Surrogate-model predictions

formula, system, method, result
4H-carborundum, tellurium–sodium complex (Te_Si–Na_i), ML-HSE06, binding energy (energy released on pairing) for (Te_Si-Na_i)^+2 formed from Te_Si^+1 + Na_i^+1 -0.22 eV
monoclinic hafnium dioxide, carbon–potassium complex (C_i–K_i), surrogate HSE06, binding energy (energy released on pairing) for (C_i-K_i)^-2 formed from C_i^-3 + K_i^+1 1.34 eV